| crystal | space group | system | theory | E_vac − E_F [eV] |
|---|---|---|---|---|
| Sc5SbTe5 | C2/m, No. 12 | (20-1) face | ML-r²SCAN+rVV10 | 3.82 |
| Zr2Sc3TaGe6 | P2/c, No. 13 | (110) face | ML-r²SCAN+rVV10 | 4.12 |